Estimated by a model fitted to DFT

[ML-predicted r2SCAN+rVV10] HoMg(110)/LaRu2(110): separation work = 3.15 J m⁻²
[ML-predicted r2SCAN+rVV10] orthorhombic perovskite-structured YAlO3(010) with a Pb(001) overlayer (remark: this method failed a lab check: a work of adhesion's change between two substrates): ideal work of separation (W_sep) = 1.11 J m⁻²
[ML-predicted r2SCAN+rVV10] PtSi(100)/PdGe(011): separation work = 2.79 J m⁻²
[ML-predicted r2SCAN+rVV10] In(110)/AgInSe2(101) (remark: this method failed a lab check: work of separation): separation work = 0.75 J m⁻²
[ML-predicted r2SCAN+rVV10] Be(0001)/Os(10-11): separation work = 5.29 J m⁻²
[ML-predicted r2SCAN+rVV10] Ag3Sn(100)/PdGa(111): separation work = 2.22 J m⁻²
[ML-predicted r2SCAN+rVV10] Pt(110)/ScPt(111): separation work = 5.22 J m⁻²
[ML-predicted r2SCAN+rVV10] LaMg3(111)/CaZn2As2(0001) (remark: this method failed a lab check: work of separation): separation work = 1.73 J m⁻²